None of the values below was calculated or measured; each is a machine-learned estimate of what the named method would yield. Some random noise has been added.

The ML-hybrid DFT (HSE06) number for the E_bind for neutral defects (positive = bound) of a defect pair of substitutional chlorine and molybdenum in an interstitial position in diamond cubic Si is 1.6 eV.
Here the pair binding energy for neutral defects (> 0 is attractive) for Pd on Ge's site next to interstitial C in diamond-cubic Ge (Fd-3m) is given by ML-hybrid DFT (HSE06) as 1.3 eV.
At the ML-hybrid DFT (HSE06) level, the association energy (neutral defects, positive if bound) for the N–Br complex (N_i–Br_Ge) in zinc-blende SiGe (F-43m, an ordered alloy) is 2.6 eV.
Going by ML-hybrid DFT (HSE06), the pairing energy (neutral pair from neutral constituents, positive means attraction) for a pair made of Mo at a substitutional site and Ge at a substitutional site (Mo_{Si}–Ge_{Si}) in Si should be -0.04 eV.
What does ML-hybrid DFT (HSE06) give for the Eb (isolated defects minus complex) for neutral defects of Fe on Ge's site next to interstitial S in zinc-blende SiGe (F-43m, an ordered alloy)? 1.0 eV.
When a vacancy whose nearest neighbours include one Sn and two S in Ge is treated with ML-hybrid DFT (HSE06), the overall cluster binding energy (all species neutral, positive when more stable than the fully separated parts) is 5.0 eV.
For a Cl–Co defect pair (Clᵢ–Co_Ge) in diamond-cubic Ge, the ML-hybrid DFT (HSE06) binding energy (positive if bound) for neutral defects is 0.7 eV.
The ML-hybrid DFT (HSE06) prediction for the cumulative binding energy of a single Te2SbV defect in diamond cubic Si (remark: all defects neutral) is about 7.01 eV.
The binding energy of the complex for neutral defects (energy cost of separating the pair) that ML-hybrid DFT (HSE06) assigns to Au on Ge's site next to Te on Ge's site in diamond-cubic Ge (Fd-3m) is 1.7 eV.
This section concerns the Ta_i defect bound to a vacancy with three Se on neighbouring lattice sites in Si (remark: all defects neutral), whose interstitial-to-cluster binding energy in ML-hybrid DFT (HSE06) is 1.6 eV.
The ML-hybrid DFT (HSE06) functional places the E_b (neutral pair from neutral constituents, positive if bound) for In on Ge's site next to interstitial Ag in zinc-blende SiGe (F-43m, an ordered alloy) at 1.3 eV.
